Predictions of a model fitted to DFT for real and hypothetical materials

## Li2Re3Ni4 (I4/mmm)
ML-r²SCAN results
atomization energy per atom: 4.94 eV/atom

## molybdenum oxide MoO$_{3}$ (No. 60), (001) face
ML-r²SCAN results
estimated surface bandgap E$_{g}$: 2.00 eV

## SnGe$_{2}$Se$_{6}$ (No. 15)
ML-r2SCAN+rVV10 results
mean sound velocity v$_{m}$: 1.84 km s⁻¹

## Ag$_{2}$La$_{3}$B$_{2}$N$_{3}$ (No. 139)
ML-r²SCAN results
worst-axis resistivity scaling figure of merit ρ$_{0}$ × λ: 36.8 ×10⁻¹⁶ Ω m²

## amorphous Al12Sr13Te48Se27
ML-r2SCAN+rVV10 results
remark: a learned potential made the glass
mean coordination number (MCN): 3.2

## Mn-Fe-Pd compound MnFe$_{2}$Pd (No. 51)
ML-r²SCAN results
Young's modulus: 154 GPa

## In0.25Al0.75As0.4375P0.5625/GaP0.75Sb0.25 on GaAs(001)
ML-HSE06+SOC results
estimated band gap of In$_{0.25}$Al$_{0.75}$As$_{0.4375}$P$_{0.5625}$: 2.04 eV

## AgThTe2 (P21/m)
ML-r2SCAN+rVV10 results
g(E$_{F}$): 0.419 per eV per atom